Estimates from a network trained on simulations for possibly hypothetical materials (not calculations):

Ba4YPt3Mg12 in C2/m
functional: ML-r2SCAN meta-GGA
shear modulus of elasticity: 15.6 GPa

SrHg2O2Cl2 in P2_1/c, point defect N_O
functional: ML-HSE06 hybrid DFT
remark: further charges may be stable
trap level Et − Ev (0/−1): 1.81 eV